Compound & Symmetry & System & Theory & Remark & Result \\
\hline
amorphous Pd64Si36 oxynitride with 16% N & - & - & ML-r2SCAN with HSE06's shift & a learned potential made the glass; this method failed a lab check & predicted Tauc gap 3.23 eV \\
cubic NaBr (110) on cubic LaN (100) & - & - & ML-r2SCAN+rVV10 with HSE06 band edges & - & ΔE$_{v}$ (NaBr relative to LaN) -3.08 eV \\
(10$\bar{1}$0)-oriented Pb$_{5}$Ir$_{3}$O$_{12}$ surface & P$\bar{6}$2m & - & an ML model of the study of adsorption in HSE06 (starting from r2SCAN's structures) & - & energy of sulfur adsorption with the Heyd–Scuseria–Ernzerhof (HSE06) functional -0.07 eV \\
amorphous zirconium hafnium oxynitride (Zr$_{0.66}$Hf$_{0.34}$O$_{0.938}$N$_{0.708}$) & - & - & ML-r2SCAN+rVV10 & a learned potential made the glass & E 154 GPa \\
Zr$_{3}$V$_{8}$Ga & P3m1 & - & ML-DFT-r2SCAN & - & predicted E$_{g}$ 0.00 eV \\
a-Al$_{0.86}$Ta$_{0.09}$La$_{0.05}$O$_{x}$ & - & - & an ML model of a learned potential & - & mass density ρ$_{m}$ 3.86 g/cc \\
Na2Ag2TiS4 & I-42m & - & ML-r2SCAN+rVV10 & - & B$_{0}$ 37.0 GPa \\
Na$_{10}$Li$_{3}$Ca$_{2}$Sn$_{2}$Sb$_{3}$ & P6$_{3}$/mmc & temperature: 300 & ML-DFT-r2SCAN & - & κ$_{L}$ (avg., isotopically pure, 300 K, r2SCAN-BTE) 0.91 W/m-K \\
Ni (001) on Ti$_{2}$N (111) & - & - & ML-r2SCAN+rVV10 & this method failed a lab check & work of separation 3.91 J m⁻² \\
amorphous Hf64Si15Mo12Lu9 oxide & - & - & ML-r2SCAN+rVV10 & a learned potential made the glass & material density 7.71 g/cc \\
Zr$_{0.7}$Cu$_{0.16}$Si$_{0.14}$ amorphous alloy & - & - & ML-DFT-r2SCAN & a learned potential made the glass & E$_{form}$ -0.23 eV atom⁻¹ \\
Nb (110) on SrF$_{2}$ (110) & - & - & ML-r2SCAN+rVV10 with HSE06 band edges & - & electron Schottky barrier 2.54 eV \\